film of Bi (0001) on LaOCl (001) / ML-r2SCAN+rVV10 (remark: this method failed a lab check) / interfacial cleavage energy: 0.2 J/m2
film of Pt (001) on TaN-terminated Ta2N (10−11) / ML-r2SCAN+rVV10 (remark: this method failed a lab check) / interfacial cleavage energy: 4.1 J/m2
film of Li (110) on Ta3N5 (011) / ML-r2SCAN+rVV10 (remark: this method failed a lab check) / interfacial cleavage energy: 1.8 J/m2
Co(0001) on BaSO4(001) (baryte structure) / ML-r2SCAN+rVV10 (remark: this method failed a lab check) / interfacial cleavage energy: 0.5 J/m2
film of CoAl (110) on CaF2 (110) / ML-r2SCAN+rVV10 (remark: this method failed a lab check) / interfacial cleavage energy: 0.5 J/m2
film of Ti (0001) on ZrO2-terminated BaZrO3 (001) / ML-r2SCAN+rVV10 (remark: this method failed a lab check) / interfacial cleavage energy: 2.1 J/m2
TiAl(101) on HfO2(101) (tetragonal zirconia structure) / ML-r2SCAN+rVV10 (remark: this method failed a lab check) / interfacial cleavage energy: 1.7 J/m2
film of Au (111) on BaO (110) / ML-r2SCAN+rVV10 (remark: this method failed a lab check) / interfacial cleavage energy: 1.0 J/m2
film of Ca (111) on Ta2O5 (100) / ML-r2SCAN+rVV10 (remark: this method failed a lab check) / interfacial cleavage energy: 2.0 J/m2
RuAl(110) on Ga2O3(01−12) (corundum structure) / ML-r2SCAN+rVV10 (remark: this method failed a lab check) / interfacial cleavage energy: 1.9 J/m2
film of Li (110) on Zr-terminated SrZrO3 (101) / ML-r2SCAN+rVV10 (remark: this method failed a lab check) / interfacial cleavage energy: 1.2 J/m2
film of CuZn (110) on Y2SiO5 (001) / ML-r2SCAN+rVV10 (remark: this method failed a lab check) / interfacial cleavage energy: 0.9 J/m2
film of CuPd (110) on SrO-terminated SrTiO3 (001) / ML-r2SCAN+rVV10 (remark: this method failed a lab check) / interfacial cleavage energy: 1.0 J/m2
film of Co (0001) on CaMoO4 (001) / ML-r2SCAN+rVV10 (remark: this method failed a lab check) / interfacial cleavage energy: 0.9 J/m2
film of Cu (111) on LiCl (001) / ML-r2SCAN+rVV10 (remark: this method failed a lab check) / interfacial cleavage energy: 0.4 J/m2
Ir(001) on CoSi(110) (FeSi structure) / ML-r2SCAN+rVV10 (remark: this method failed a lab check) / interfacial cleavage energy: 4.7 J/m2
Sn(100) on GeO2(100) (rutile structure) / ML-r2SCAN+rVV10 (remark: this method failed a lab check) / interfacial cleavage energy: 0.4 J/m2
TiAl(101) on SiO2(110) (rutile structure) / ML-r2SCAN+rVV10 (remark: this method failed a lab check) / interfacial cleavage energy: 1.5 J/m2
film of Na (110) on anatase-structured TiO2 (001) / ML-r2SCAN+rVV10 (remark: this method failed a lab check) / interfacial cleavage energy: 1.3 J/m2
Nb(110) on La2SiO5(−101) (X1 oxyorthosilicate structure) / ML-r2SCAN+rVV10 (remark: this method failed a lab check) / interfacial cleavage energy: 1.4 J/m2
film of Ag (111) on Sc2O3 (110) / ML-r2SCAN+rVV10 (remark: this method failed a lab check) / interfacial cleavage energy: 0.8 J/m2
film of Y (0001) on V2C (110) / ML-r2SCAN+rVV10 (remark: this method failed a lab check) / interfacial cleavage energy: 3.3 J/m2
film of Ag (111) on YF3 (001) / ML-r2SCAN+rVV10 (remark: this method failed a lab check) / interfacial cleavage energy: 0.5 J/m2
film of Pt (001) on MoO2 (−101) / ML-r2SCAN+rVV10 (remark: this method failed a lab check) / interfacial cleavage energy: 1.6 J/m2